compound	functional	remark	interfacial cleavage energy [J/m²]
osmium (0001) on top of ditantalum boride (101) (CuAl2 structure)	ML-r2SCAN+rVV10	this method failed a lab check	5.39
Bi(0001) on Ti-ended Ti3SiC2(0001) (312 MAX structure)	ML-r2SCAN+rVV10	this method failed a lab check	1.89
iridium (001) on top of Ti-ended titanium aluminum carbide 312 (0001) (312 MAX structure)	ML-r2SCAN+rVV10	this method failed a lab check	6.53
chromium (110) on top of sodium tantalate (010) (orthorhombic perovskite structure)	ML-r2SCAN+rVV10	this method failed a lab check	0.90
iridium (001) on top of V-ended SrVO₃ (001) (cubic perovskite structure)	ML-r2SCAN+rVV10	this method failed a lab check	2.34
ruthenium (0001) on top of YLF (112) (scheelite structure)	ML-r2SCAN+rVV10	this method failed a lab check	0.62
palladium (111) on top of N-ended ditantalum nitride (1̄21̄1) (ε-Fe2N structure)	ML-r2SCAN+rVV10	this method failed a lab check	3.90
thallium (0001) on top of N-ended molybdenum mononitride (112̄0) (δ-MoN structure)	ML-r2SCAN+rVV10	this method failed a lab check	0.73
Cr(110) on SnO2(101) (rutile structure)	ML-r2SCAN+rVV10	this method failed a lab check	3.72
chromium (110) on top of B-ended ditungsten boride (001) (CuAl2 structure)	ML-r2SCAN+rVV10	this method failed a lab check	4.89
palladium (001) on top of lithium tantalate (101̄0) (lithium niobate structure)	ML-r2SCAN+rVV10	this method failed a lab check	1.16
Pd(001) on MgCO3(10−14) (calcite structure)	ML-r2SCAN+rVV10	this method failed a lab check	0.66